AlCo2HgPd2Pt2 [Pmmm] / ML-r²SCAN / elastic tensor component C12 149 GPa
Hf2NiCu3Al4 [P-4m2] / ML-r²SCAN / elastic tensor component C12 92 GPa
FeMnO2(OH) [Cmc21] / ML-r²SCAN+U / elastic tensor component C12 78 GPa
CsMnAs4H6O6 [P-1] / ML-r²SCAN+U / elastic tensor component C12 11 GPa
La2Ir2In [P4/mbm] / ML-r²SCAN / elastic tensor component C12 83 GPa
Y2PtAl3 [P6_3/mmc] / ML-r²SCAN / elastic tensor component C12 58 GPa
Se11H11CdF3O8 [P-1] / ML-r²SCAN+rVV10 / elastic tensor component C12 12 GPa
HfVCo6Mo [Pmm2] / ML-r²SCAN / elastic tensor component C12 143 GPa
GaAu2Bi [P4/mmm] / ML-r²SCAN+rVV10 / elastic tensor component C12 80 GPa
Ti3Zn8 [Immm] / ML-r²SCAN / elastic tensor component C12 84 GPa
Sr3AlN3 [P63/m] / ML-r²SCAN / elastic tensor component C12 41 GPa
Mg6In5 [P6_3/mmc] / ML-r²SCAN / elastic tensor component C12 36 GPa
Sc2CoNiGa10 [P4/mmm] / ML-r²SCAN / elastic tensor component C12 48 GPa
YAuInAl [C2/m] / ML-r²SCAN / elastic tensor component C12 60 GPa
Pd4PtIn4 [I4/mmm] / ML-r²SCAN / elastic tensor component C12 98 GPa
Nb6Co16Hf7 [Fm-3m] / ML-r²SCAN / elastic tensor component C12 119 GPa
Ba7Si4Ag21Ge3Rh4 [P-4m2] / ML-r²SCAN / elastic tensor component C12 40 GPa
CoRuP2 [P2_1/m] / ML-r²SCAN / elastic tensor component C12 139 GPa
Ca8Nb3In9N17 [R-3c] / ML-r²SCAN / elastic tensor component C12 81 GPa
ZrHfIrCu [F-43m] / ML-r²SCAN / elastic tensor component C12 151 GPa
CsZnBi [P4/nmm] / ML-r²SCAN+rVV10 / elastic tensor component C12 14 GPa
Ba2Pd4Zn3Ga [P-4m2] / ML-r²SCAN / elastic tensor component C12 42 GPa
SrIr3 [Imm2] / ML-r²SCAN / elastic tensor component C12 129 GPa
Mg3RhH7 [P6_3/mmc] / ML-r²SCAN / elastic tensor component C12 39 GPa